The following values are all machine-learning estimates of the named functional's results, rather than calculations or measurements. Some random noise has been added.

Checked the ML-estimated HSE binding energy (> 0 is attractive) for neutral pair from neutral constituents for the Sn-Sr pair (Sn_Ge–Sr_Si) in zinc-blende Si0.5Ge0.5 (atomically ordered alloy) and got 0.39 eV.
Result for the complex formed when interstitial Ta joins a dopant-vacancy complex of composition B3V in Si (remark: all defects neutral), ML-estimated HSE level, binding energy of the added interstitial: 4.90 eV.
Our ML-estimated HSE estimate of the incremental interstitial binding energy for the complex formed when the B_i defect joins the dopant-decorated vacancy Zn3V in diamond-cubic Ge (remark: all defects neutral) is about 2.9 eV.
Using ML-estimated HSE, we find that the neutral-interstitial binding energy for a vacancy decorated with two Be on adjacent substitutional sites in diamond-cubic germanium (Fd-3m) with an extra Li atom between lattice sites attached is 1.90 eV.
ML-estimated HSE predicts the E_bind (energy released on pairing) for neutral pair from neutral constituents for C on Si's site next to interstitial Mn in diamond cubic Si (Fd-3m) to be 0.9 eV.
Estimated association energy (neutral pair from neutral constituents, positive means attraction) for Mn on Si's site next to interstitial Sc in diamond cubic Si (Fd-3m) (ML-estimated HSE): about 2.56 eV.
Modelling the Pd-Zr pair (Pd_Si–Zr_i) in zincblende SiGe (compositionally ordered alloy) with ML-estimated HSE, one finds that the binding energy (positive if they attract) (between neutral defects) is about 1.8 eV.
The table lists the ML-estimated HSE total cluster binding energy for a dopant-vacancy complex of composition Al3SiV in diamond-cubic Ge (Fd$\bar{3}$m) (remark: all defects neutral) as 1.5 eV.
The ML-estimated HSE number for the binding energy (positive if they attract) (between neutral defects) of a nearest-neighbor Ru_{i}–Li_{i} pair in Ge is 0.66 eV.
Method: ML-estimated HSE; property: binding energy (positive if they attract) (between neutral defects); structure: substitutional tantalum next to substitutional antimony in diamond cubic Si (Fd-3m); value: 1.1 eV.
According to ML-estimated HSE, the pair binding energy (energy cost of separating the pair) for neutral pair from neutral constituents for the complex formed by Zr at the Si position and Al at the Ge position (Zr_Si–Al_Ge) in zinc-blende Si0.5Ge0.5 (F-43m, cubic, ordered mixed crystal) equals about 0.3 eV.
